Every entry in this file is a machine-learned estimate of what the listed functional would return, not a calculated or measured result. Some random noise has been added.

Surrogate hybrid DFT (HSE06) | a vacancy of N next to Nb on Si's site in beta-Si3N4 (P63/m) | binding energy for neutral pair from neutral constituents (positive = bound) | 2.6 eV
For the binding energy (positive if they attract) (between neutral defects) of a vacancy of C next to interstitial Co in 3C-SiC (F-43m), surrogate hybrid DFT (HSE06) yields 4.15 eV.
With the surrogate hybrid DFT (HSE06) functional, the binding energy (positive if they attract) (between neutral defects) for a phosphorus-for-oxygen substitution paired with a boron-for-zinc substitution in wurtzite zinc oxide (P6₃mc) works out to about 1.5 eV.
In the surrogate hybrid DFT (HSE06) description of the Co-vacancy pair (Co(i)–V(O)) in zircon-type ZrSiO4, the binding energy (positive if they attract) (between neutral defects) is 3.3 eV.
Entry for the W–S complex (W<sub>i</sub>–S<sub>i</sub>) in monoclinic hafnium dioxide (P2<sub>1</sub>/c, monoclinic): surrogate hybrid DFT (HSE06) binding energy (positive if they attract) (between neutral defects) = 4.1 eV.
The association energy (neutral pair from neutral constituents, isolated defects minus complex) obtained with surrogate hybrid DFT (HSE06) for interstitial F next to interstitial Li in CaF2 (Fm-3m) is 5.60 eV.
Method: surrogate hybrid DFT (HSE06); property: E_bind for neutral defects (isolated defects minus complex); structure: Hf at the Si position next to Al in an interstitial position in alpha-quartz SiO2 (P3221, No. 154); value: about 1.9 eV.
We consider a pair made of ruthenium in an interstitial position and tantalum in an interstitial position in A-lanthanum(III) oxide, for which the surrogate hybrid DFT (HSE06) binding energy of the complex for neutral pair from neutral constituents (positive means attraction) is about 1.6 eV.
The short answer is that the surrogate hybrid DFT (HSE06) complex binding energy (> 0 is attractive) for neutral pair from neutral constituents for the silver-hafnium pair (Ag_Al–Hf_La) in rhombohedral AlLaO3 (R-3c, no. 167) is 4.4 eV.
The surrogate hybrid DFT (HSE06) result for the binding energy (neutral defects, positive means attraction) of the P_S–Zn_Mo pair in 2H-MoS2 (P63/mmc, #194) is about 0.5 eV.
The surrogate hybrid DFT (HSE06) complex binding energy (neutral pair from neutral constituents, positive means attraction) for a phosphorus-on-tellurium substitution complexed with interstitial fluorine (P_Te–Fᵢ) in zinc-blende CdTe is 0.6 eV.
The predicted E$_{b}$ (neutral defects, energy cost of separating the pair) for a pair made of a substitutional Li impurity at the Ga site and C at an interstitial site in 3C-GaP, using surrogate hybrid DFT (HSE06), is about 1.95 eV.
